Machine-learning estimates, not calculations

According to ML-r2SCAN+rVV10, dinickel boride (110) (I4/mcm) on top of PtAl(100) (P213) has a work of separation W_sep of 3.59 J/m².
According to ML-r2SCAN+rVV10, titanium ditelluride (0001) (P-3m1) on top of indium disilicate (110) (C2/m) (remark: this method failed a lab check: work of separation) has a work of separation W_sep of 0.41 J/m².